According to ML-r2SCAN+rVV10, the Pt(001)–olivine-structured Mg2SiO4(100) interface (remark: this method failed a lab check) has an ideal work of separation of 1.2 J/m^2.
At the ML-DFT-r2SCAN level, LaNi2SnP (space group P4/nmm) shows an intraband plasma frequency of 4.0 eV.
According to ML-r2SCAN+rVV10, the Ni(001)–andalusite-structured Al2SiO5(001) interface (remark: this method failed a lab check) has an ideal work of separation of 1.3 J/m^2.
At the ML-r2SCAN with HSE06 band edges level, a H interstitial defect (H_i) in TiSnO4 (space group Cm) (remark: further charges may be stable) shows an ε(+/0) − Ev of 3.2 eV.
At the ML-DFT-r2SCAN level, GeThS4 (space group I-4) shows a me* of 1.6 m0.
At the ML-DFT-r2SCAN level, the (001) surface of Mn3CoGe3 (space group Pnma) shows a work function Φ of 4.4 eV.
According to ML-DFT-r2SCAN, Ni2In3 in contact with AlSb(110) has an interfacial energy of 0.8 J/m^2.
According to ML-RPBE, the (110) surface of Al9Zn2Cr24Ga (space group P4/mmm) has a ΔE_O (RPBE) of -1.5 eV.
At the ML-DFT-HSE06 level, a Sn-on-Ni antisite (SnNi) in NiSnO3 (nickel stannate) (space group R-3) (remark: further charges may be stable) shows an ε(+/0) − Ev of 3.2 eV.
According to ML-r2SCAN+U+rVV10, Ce2CoSbO5 (space group I4) has a bulk modulus B of 99 GPa.
According to ML-r2SCAN+rVV10 with HSE06 band edges, ErSb(100)/NaMgF3(101) (remark: this method failed a lab check; 4f levels left out) has an Ec − EF at the interface of 2.6 eV.
At the ML-HSE06 + SOC level, Hg0.6875Zn0.3125Se/In0.1875Al0.6875Ga0.125As0.375Sb0.625 on GaSb(001) (remark: this method failed a lab check) shows a conduction band discontinuity ΔEc (positive if higher in In0.1875Al0.6875Ga0.125As0.375Sb0.625) of 1.5 eV.
According to ML-DFT-r2SCAN, the (20-1) surface of Li4ZrS4 (space group C2/m) has a surface energy of 0.3 J/m^2.
At the ML-DFT-r2SCAN level, a dilute Zr solute in beta-tungsten shows a solution energy referenced to the solute's elemental chemical potential of 0.5 eV.
According to ML-r2SCAN+rVV10, melt-quenched amorphous 86.4ZnO-10.8Al2O3-2.8Y2O3 (mol%) (remark: a learned potential made the glass) has a Young's modulus (Y) of 95 GPa.
According to ML-HSE06 + SOC, Si0.59375Ge0.40625/In0.375Al0.625As0.4375P0.5625 on Si(110) (remark: this method failed a lab check) has a conduction band discontinuity ΔEc (positive if higher in In0.375Al0.625As0.4375P0.5625) of -0.1 eV.
According to ML-r2SCAN+rVV10, N11H11FO2 (space group P2_1) has a bulk modulus B of 21 GPa.
At the ML-DFT-r2SCAN level, TaNi9Sn2 (space group P4/mmm) shows an intraband plasma frequency of 2.1 eV.
At the ML-HSE06 + SOC level, Cd0.875Mg0.125Se0.25Te0.75/In0.5Al0.5Sb on GaSb(001) (remark: this method failed a lab check) shows a valence band discontinuity ΔEv (positive if higher in Cd0.875Mg0.125Se0.25Te0.75) of -0.7 eV.
At the ML-r2SCAN+U level, GdSc2CrAs4O16 (space group I4/mmm) shows a shear modulus of elasticity of 67 GPa.
According to ML-r2SCAN+rVV10 with HSE06 band edges, AgInS2(110) covered by SrV2O6(001) has a valence band discontinuity ΔEv (positive if higher in SrV2O6) of -2.6 eV.
According to ML-DFT-r2SCAN, amorphous Si78Ti22 oxide (remark: a learned potential made the glass) has a low-frequency dielectric constant of 5.2.
At the ML-HSE06 + SOC level, Al0.1875Ga0.8125As0.25P0.75/In0.0625Al0.5625Ga0.375As on In0.375Al0.625As(001) (remark: this method failed a lab check) shows a valence band discontinuity ΔEv (positive if higher in Al0.1875Ga0.8125As0.25P0.75) of 0.1 eV.
At the ML-HSE06 + SOC level, the InP0.6875As0.3125/In0.6875Al0.3125As0.6875P0.3125 heterojunction on In0.625Al0.375As(001) (remark: this method failed a lab check) shows a valence band discontinuity ΔEv (positive if higher in InAs0.3125P0.6875) of 0.0 eV.